ML-RPBE gives trigonal Sc$_2$Al$_4$O$_9$(01-12) surface [P-3c1] a RPBE adsorption energy of CO of -0.46 eV.
an ML model of a dielectric-dependent hybrid + spin-orbit coupling gives the PbZr$_{0.5}$Hf$_{0.5}$O$_3$–LaScO$_3$ heterointerface, coherently strained to (001)-oriented YIn$_{0.75}$Lu$_{0.25}$O$_3$ (remark: this method failed a lab check) a CBM of the second layer relative to the first layer of 2.14 eV.
ML-r2SCAN gives the gallium–silicon anti-site defect pair in orthorhombic CuGa$_2$Si$_2$O$_7$F$_2$ [Pnma] (charge: 0) a formation energy of a close antisite pair of 1.80 eV.
ML-r2SCAN+rVV10 on a learned potential's paths predicts that migration of the Br interstitial in triclinic C$_{24}$H$_{20}$BrNO$_3$ [P1] (ion charge: 2, path: the easiest) has an E$_m$ of 0.66 eV.